intermetallic CoIrAl₂ (No. 123) by ML-r²SCAN -> predicted E_gap 0.00 eV
Rb₂Cu₂HgTe₄ (rubidium copper mercury telluride) (No. 12) by ML-r²SCAN+rVV10 -> predicted E_gap 0.00 eV